# Estimates from a network trained on simulations

Formula; Space group; System; Method; Remark; Result
Bi3AsS6; #160; -; ML-DFT-r2SCAN; -; electronic permittivity by r2SCAN 13.5
F-43m CdTe(110) on Fm-3m Rb2PbCl6(110); -; -; ML-r²SCAN+rVV10 with HSE06 band edges; -; valence offset (film less substrate) 2.12 eV
Hf0.51Sc0.3Al0.19O1.11N0.43 glass; -; -; ML-r²SCAN with HSE06's shift; "a learned potential made the glass; this method failed a lab check"; estimated Tauc gap 3.82 eV
wurtz-stannite Cu2FeSiS4; -; -; ML-DFT-r2SCAN; without LO-TO splitting; highest zone-center phonon 505 cm-1
LaIrGe2; #71; (103) facet; ML-DFT-r2SCAN; -; work function 3.70 eV
monolayer phosphorene on Ni(100); -; -; ML-r²SCAN+rVV10 with HSE06 band edges; this method failed a lab check; electron barrier 0.52 eV
Ba3CoAl3; #63; (001) facet; ML-DFT-r2SCAN; -; surface energy 0.46 J/m2
Zn2SiGeAs4; Pmn21; (110) surface, from the bulk band edges; ML-DFT-HSE06; -; ionization potential 4.83 eV
Ba0.5Pb0.5Hf0.25Sn0.75O3/SrZr0.5Sn0.5O3 heterojunction, coherently strained to (001)-oriented BaSn0.25Ti0.75O3; -; -; an ML model of a dielectric-dependent hybrid + SOC; this method failed a lab check; electron barrier from the first layer into the second 1.91 eV
cobalt mononitride (CoN); #225; migration of the N vacancy, path: the easiest; ML-r²SCAN on a learned potential's paths; -; migration barrier 2.24 eV
MgLa4N5; #82; (210) facet; ML-r²SCAN+rVV10; -; work function 3.14 eV
In2Ge3Sb2; #166; point defect V_In^×, In-rich conditions; ML-r²SCAN+rVV10; -; formation energy 1.04 eV